Surrogate-model predictions

P6₃/mmc Sr (0001) grown on I4₁/amd Mo₂N (001) by surrogate r²SCAN+rVV10 => work of separation 1.78 J/m²
Cmcm VB (010) grown on C2/m HgCdO₂ (100) by surrogate r²SCAN+rVV10 (remark: this method failed a lab check: work of separation) => work of separation 3.21 J/m²
R3̄m Sb (0001) grown on P6₃/mmc SrAgP (0001) by surrogate r²SCAN+rVV10 (remark: this method failed a lab check: work of separation) => work of separation 0.77 J/m²
P6/mmm ThNi₂ (101̄1) grown on Fm3̄m RbCl (110) by surrogate r²SCAN+rVV10 (remark: this method failed a lab check: work of separation) => work of separation 0.48 J/m²
Im-3m Ta(110) on P4/mmm Ba2Nb5O9(001) by surrogate r²SCAN+rVV10 => work of separation 2.37 J/m²
Cmcm NbB (111) grown on P6̄m2 MoC (101̄0) by surrogate r²SCAN+rVV10 => work of separation 5.09 J/m²
P6/mmm FeSn (0001) grown on P6/mmm ZrB₂ (101̄1) by surrogate r²SCAN+rVV10 => work of separation 3.91 J/m²
Fm-3m YH2(110) on R-3c InF3(0001) by surrogate r²SCAN+rVV10 (remark: this method failed a lab check: work of separation) => work of separation 2.19 J/m²